Si0.25Ge0.75/Hg0.1875Zn0.8125S0.75Se0.25, (001) orientation, at the in-plane lattice constant of Si was studied in ML-HSE06+SOC (remark: this method failed a lab check), where its hole barrier from the first layer into the second equals 1.48 eV.
ZnS0.0625Se0.9375/In0.5625Al0.4375As on GaSb(001) was studied in ML-HSE06+SOC (remark: this method failed a lab check), where its hole barrier from the first layer into the second equals -0.44 eV.
GaAs0.6875Sb0.3125/Al0.9375Ga0.0625As, (110) orientation, at the in-plane lattice constant of GaAs was studied in ML-HSE06+SOC (remark: this method failed a lab check), where its hole barrier from the first layer into the second equals 1.05 eV.
Cd0.125Zn0.875O/In0.1875Al0.5625Ga0.25N, (0001) orientation, at the in-plane lattice constant of GaN was studied in ML-HSE06+SOC (remark: this method failed a lab check), where its hole barrier from the first layer into the second equals 0.34 eV.
Within ML-HSE06+SOC, Si0.0625Ge0.9375/AlP0.4375Sb0.5625 on GaAs(001) (remark: this method failed a lab check) is found to have a hole barrier from the first layer into the second of 0.48 eV.
AlAs/In0.4375Al0.5625As, (110) orientation, at the in-plane lattice constant of MgS0.8125Te0.1875 was studied in ML-HSE06+SOC (remark: this method failed a lab check), where its hole barrier from the first layer into the second equals -0.24 eV.
Within ML-HSE06+SOC, In0.25Ga0.75As0.25Sb0.75/In0.25Al0.1875Ga0.5625As0.25Sb0.75 on GaSb(001) (remark: this method failed a lab check) is found to have a hole barrier from the first layer into the second of 0.09 eV.
Si0.09375Ge0.8125Sn0.09375/Si, (001) orientation, at the in-plane lattice constant of Si0.75Ge0.25 was studied in ML-HSE06+SOC (remark: this method failed a lab check), where its hole barrier from the first layer into the second equals 1.03 eV.
AlAs/In0.125Al0.875As, (001) orientation, at the in-plane lattice constant of In0.875Al0.125As was studied in ML-HSE06+SOC (remark: this method failed a lab check), where its hole barrier from the first layer into the second equals -0.03 eV.
Within ML-HSE06+SOC, In0.375Al0.625As/In0.1875Ga0.8125As0.5625Sb0.4375 on InP(001) (remark: this method failed a lab check) is found to have a hole barrier from the first layer into the second of -0.71 eV.
In0.8125Al0.1875As/Cd0.4375Mg0.5625S, (110) orientation, at the in-plane lattice constant of ZnSe was studied in ML-HSE06+SOC (remark: this method failed a lab check), where its hole barrier from the first layer into the second equals 2.16 eV.
Within ML-HSE06+SOC, Si0.09375Ge0.90625/Si, (001) orientation, at the in-plane lattice constant of Si0.5Ge0.5 (remark: this method failed a lab check) is found to have a hole barrier from the first layer into the second of 0.70 eV.
Within ML-HSE06+SOC, Zn0.3125Mg0.6875S0.0625Te0.9375/CdS0.125Te0.875, (001) orientation, at the in-plane lattice constant of CdTe (remark: this method failed a lab check) is found to have a hole barrier from the first layer into the second of -0.31 eV.
Within ML-HSE06+SOC, In0.5Ga0.5P/In0.3125Al0.3125Ga0.375Sb, (001) orientation, at the in-plane lattice constant of GaAs (remark: this method failed a lab check) is found to have a hole barrier from the first layer into the second of -1.55 eV.
AlP/In0.1875Ga0.8125P, (001) orientation, at the in-plane lattice constant of In0.3125Al0.6875P was studied in ML-HSE06+SOC (remark: this method failed a lab check), where its hole barrier from the first layer into the second equals -0.54 eV.
Within ML-HSE06+SOC, In0.1875Al0.25Ga0.5625As/AlAs0.6875Sb0.3125, (001) orientation, at the in-plane lattice constant of In0.5Ga0.5As (remark: this method failed a lab check) is found to have a hole barrier from the first layer into the second of 0.09 eV.